Machine-learning estimates, not calculations

A Li interstitial paired with a N interstitial in monoclinic HfO2 [P21/c] was studied in surrogate HSE06 (remark: shallow levels aren't counted), where its transition level above valence band (0/-2) equals 3.43 eV.